formula	space group	system	method	remark	result
ZnIn2NiAsF3	P1	-	ML-r2SCAN+rVV10	-	formation enthalpy -1.45 eV atom⁻¹
Mg2GaSbN4	Pmn21	Al on Mg's site	ML-hybrid DFT (HSE06)	further charges may be stable	(+/0) charge transition level above the VBM 2.63 eV
monoclinic Hf2Ta3Ti3Mn5Ag2	Cm	-	ML-DFT (r2SCAN)	-	plasma frequency 2.07 eV
Cd24Te16SeS7	Imm2	-	ML-r2SCAN+rVV10	-	predicted band gap 0.93 eV